At room temperature the ML-estimated photoemission threshold of ZrO1.6Se0.4 is approximately 7.7 eV.